Surrogate-model predictions

surrogate r2SCAN+rVV10 run on SrO2 (001) on a cubic PbTiO3 (100) substrate finished: work of separation = 0.66 J/m²